{"compound": "junction between AlAs1−xPx (x = 0.3125) and GaAs1−xSbx (x = 0.625) on GaAs(110)", "method": "ML-HSE06+SOC", "remark": "this method failed a lab check", "hole barrier from the first layer into the second [eV]": -1.54}
{"compound": "junction between HgxMg1−xSe (x = 0.375) and In0.375Ga0.625As0.5625P0.4375 on AlSb(001)", "method": "ML-HSE06+SOC", "remark": "this method failed a lab check", "hole barrier from the first layer into the second [eV]": -0.97}
{"compound": "junction between InxGa1−xAs (x = 0.75) and In0.0625Ga0.9375As0.4375P0.5625 on InP(001)", "method": "ML-HSE06+SOC", "remark": "this method failed a lab check", "hole barrier from the first layer into the second [eV]": 0.04}
{"compound": "Zn0.5625Mg0.4375Se0.9375Te0.0625/Hg0.25Mg0.75S0.3125Se0.6875 on InP(001)", "method": "ML-HSE06+SOC", "remark": "this method failed a lab check", "hole barrier from the first layer into the second [eV]": 0.33}